Approximate values from a learned model for known or invented materials (not first-principles results).

| Formula | Symmetry | Theory | Result |
|---|---|---|---|
| SrMnCoAs₂ | I-4m2 | ML-r²SCAN | plasma frequency 1.6 eV |
| Mg2Cd3TeSe4 | I-4m2 | ML-r²SCAN | r2SCAN-BTE orientationally averaged lattice thermal conductivity at 300 K in the isotopically pure limit 4 W/m-K |